orthorhombic HgBeS₂ (Pna2₁, #33), Beᵢ defect
functional: ML-DD-RSH-CAM
remark: further charges may be stable
transition level above valence band (+1/0): 2.4 eV

triclinic La₄Zr₃O₁₂ (P1, #1), Nb_Zr defect
functional: ML-DD-RSH-CAM
remark: further charges may be stable
transition level above valence band (+1/0): 4.5 eV

orthorhombic RbLiPu₂S₄ (Cmcm, #63), Rb_Pu defect
functional: ML-HSE
remark: further charges may be stable
transition level above valence band (+1/0): 0.1 eV

CaNb2O6 (P21/c), interstitial H
functional: ML-r²SCAN with HSE06 band edges
remark: further charges may be stable
transition level above valence band (+1/0): 4.2 eV

orthorhombic RhGeSe (Pbca, #61), Sb_Se defect
functional: ML-DD-RSH-CAM
remark: further charges may be stable
transition level above valence band (+1/0): 0.0 eV

CaFe2O4-type CaCo₂O₄, Hᵢ defect
functional: ML-HSE
remark: further charges may be stable
transition level above valence band (+1/0): 1.7 eV

Mg5RaO6 (C2/m), Ni on Mg's site
functional: ML-r²SCAN with HSE06 band edges
remark: further charges may be stable
transition level above valence band (+1/0): 1.2 eV

IrPTe (Pbca), O on P's site
functional: ML-r²SCAN with HSE06 band edges
remark: further charges may be stable
transition level above valence band (+1/0): 1.0 eV

CsAg5Te3 (P42/mnm), Tm on Ag's site
functional: ML-DD-RSH-CAM
remark: further charges may be stable; 4f levels left out
transition level above valence band (+1/0): 0.6 eV

Pb2O(SO4) (C2/m), O on Pb's site
functional: ML-r²SCAN with HSE06 band edges
remark: further charges may be stable
transition level above valence band (+1/0): 0.9 eV

AgInTe2 (I-42d), Sn on In's site
functional: ML-r²SCAN+rVV10 with HSE06 band edges
remark: further charges may be stable
transition level above valence band (+1/0): 0.8 eV

rhombohedral CaGa₂SnO₆ (R3, #146), V_O defect
functional: ML-HSE
remark: further charges may be stable
transition level above valence band (+1/0): 3.2 eV